amorphous calcium silicon aluminum tantalum oxide (Ca0.39Si0.29Al0.29Ta0.03O1.48) was studied in ML-r2SCAN+rVV10 (remark: a learned potential made the glass), where its ΔE_f equals -3.24 eV atom⁻¹.
Within ML-r²SCAN, Zr8Fe5Co9Pt2 in No. 225 is found to have a bulk modulus of 159 GPa.
Within ML-r2SCAN+rVV10, cubic Ar(100)/orthorhombic SnS(100) (remark: this method failed a lab check) is found to have a work of separation W_sep of 0.13 J/m2.
Within ML-r²SCAN, crystalline NbAlN2 on amorphous HfO2 (remark: a learned potential made the glass) is found to have an unrelaxed work of separation of 2.95 J/m2.